A fitted model's guesses for real and hypothetical materials (not simulated directly).

When amorphous N49W34Al13B4 oxide is calculated with ML-r2SCAN+rVV10 (remark: a learned potential made the glass), the formation energy is -2.0 eV/atom.
When amorphous (SnO₂)₀.₈₄₅(ZrO₂)₀.₁₂₄(Ga₂O₃)₀.₀₃₁ is calculated with ML-r2SCAN+rVV10 (remark: a learned potential made the glass), the formation energy is -2.0 eV/atom.
When amorphous S71Ga17Si12 oxide is calculated with ML-r2SCAN+rVV10 (remark: a learned potential made the glass), the formation energy is -1.9 eV/atom.
We ran ML-r2SCAN+rVV10 on amorphous (La₂O₃)₀.₅₅(Li₂O)₀.₂₄(Na₂O)₀.₂₁ (remark: a learned potential made the glass) and found that its formation energy is -3.0 eV/atom.
When amorphous Ge₄₃B₅₃H₄ (at.%, mass density 2.071 g cm⁻³) is calculated with ML-r2SCAN+rVV10 (remark: a learned potential made the glass), the formation energy is 0.4 eV/atom.
We ran ML-r2SCAN+rVV10 on amorphous Si₄₂C₁₀N₃₁H₁₇ (at.%, mass density 2.278 g cm⁻³) (remark: a learned potential made the glass) and found that its formation energy is -0.5 eV/atom.
When amorphous Nb₃₆Sb₈Te₅₆ is calculated with ML-r2SCAN+rVV10 (remark: a learned potential made the glass), the formation energy is -0.3 eV/atom.
We ran ML-r2SCAN+rVV10 on amorphous (SiO₂)₀.₈₃(B₂O₃)₀.₁₂₉(Al₂O₃)₀.₀₄₁ (remark: a learned potential made the glass) and found that its formation energy is -2.9 eV/atom.
When amorphous B₇₆C₂₄ (mass density 1.864 g cm⁻³) is calculated with ML-r2SCAN+rVV10 (remark: a learned potential made the glass), the formation energy is 0.4 eV/atom.
When amorphous Zn₄₆Ge₁₁As₄₃ is calculated with ML-r2SCAN+rVV10 (remark: a learned potential made the glass), the formation energy is -0.1 eV/atom.
When amorphous Co₅₉Fe₂₁Si₄B₁₆ is calculated with ML-r2SCAN (remark: a learned potential made the glass), the formation energy is 0.0 eV/atom.
We ran ML-r2SCAN on amorphous W38B27Al26Ti9 (remark: a learned potential made the glass) and found that its formation energy is 0.0 eV/atom.
We ran ML-r2SCAN+rVV10 on amorphous Ge₁₉Te₄₅Se₁₄S₂₂ (remark: a learned potential made the glass) and found that its formation energy is -0.1 eV/atom.
When amorphous Ga₄₂Ta₃₂Se₂₆ is calculated with ML-r2SCAN+rVV10 (remark: a learned potential made the glass), the formation energy is -0.3 eV/atom.
We ran ML-r2SCAN on amorphous Ta₅₈W₃₄Si₈ (remark: a learned potential made the glass) and found that its formation energy is 0.1 eV/atom.
When amorphous (Sc₂O₃)₀.₃₀₇(TeO₂)₀.₅₈₈(TiO₂)₀.₁₀₅ is calculated with ML-r2SCAN+rVV10 (remark: a learned potential made the glass), the formation energy is -2.4 eV/atom.
When amorphous (PbO)₀.₆₈(ZrO₂)₀.₂₅(SiO₂)₀.₀₇ is calculated with ML-r2SCAN+rVV10 (remark: a learned potential made the glass), the formation energy is -2.1 eV/atom.
When amorphous (Al₂O₃)₀.₃₇(SiO₂)₀.₃₅₆(HfO₂)₀.₁₆₄(TeO₂)₀.₁₁ is calculated with ML-r2SCAN+rVV10 (remark: a learned potential made the glass), the formation energy is -3.0 eV/atom.
We ran ML-r2SCAN+rVV10 on amorphous As22Ge24Te54 (remark: a learned potential made the glass) and found that its formation energy is 0.1 eV/atom.
When amorphous Ge₈₁Si₁₉ is calculated with ML-r2SCAN+rVV10 (remark: a learned potential made the glass), the formation energy is 0.2 eV/atom.
When amorphous (TeO₂)₀.₆₇(GeO₂)₀.₃₃ is calculated with ML-r2SCAN+rVV10 (remark: a learned potential made the glass), the formation energy is -1.3 eV/atom.
When amorphous Ta43Co23P34 is calculated with ML-r2SCAN (remark: a learned potential made the glass), the formation energy is -0.5 eV/atom.
We ran ML-r2SCAN+rVV10 on amorphous Si₀.₅₃Mg₀.₄₇O₀.₈₃N₀.₄₆₇ (remark: a learned potential made the glass) and found that its formation energy is -2.3 eV/atom.
When amorphous (Nb₂O₅)₀.₃₃₈(TiO₂)₀.₅₂₉(Ga₂O₃)₀.₁₃₂ is calculated with ML-r2SCAN+rVV10 (remark: a learned potential made the glass), the formation energy is -2.9 eV/atom.
When amorphous Zr₉₂Si₄B₄ is calculated with ML-r2SCAN (remark: a learned potential made the glass), the formation energy is 0.0 eV/atom.
We ran ML-r2SCAN+rVV10 on amorphous Si₄₇N₄₆H₇ (at.%, mass density 2.383 g cm⁻³) (remark: a learned potential made the glass) and found that its formation energy is -0.8 eV/atom.
We ran ML-r2SCAN+rVV10 on amorphous (SiO₂)₀.₅₃₄(PbO)₀.₄₁₉(Al₂O₃)₀.₀₄₇ (remark: a learned potential made the glass) and found that its formation energy is -2.5 eV/atom.
We ran ML-r2SCAN+rVV10 on amorphous (ZrO₂)₀.₈₂(TiO₂)₀.₁₈ (remark: a learned potential made the glass) and found that its formation energy is -3.6 eV/atom.
When amorphous (Nb₂O₅)₀.₈₁(Ga₂O₃)₀.₁₉ is calculated with ML-r2SCAN+rVV10 (remark: a learned potential made the glass), the formation energy is -2.7 eV/atom.
When amorphous (ZnO)₀.₅(SrO)₀.₄₁₃(La₂O₃)₀.₀₈₇ is calculated with ML-r2SCAN+rVV10 (remark: a learned potential made the glass), the formation energy is -2.5 eV/atom.
We ran ML-r2SCAN+rVV10 on amorphous Ga₆As₅₃S₄₁ (remark: a learned potential made the glass) and found that its formation energy is -0.1 eV/atom.
When amorphous Si34Al30Hf28Zr8 oxynitride with 44% N is calculated with ML-r2SCAN+rVV10 (remark: a learned potential made the glass), the formation energy is -2.4 eV/atom.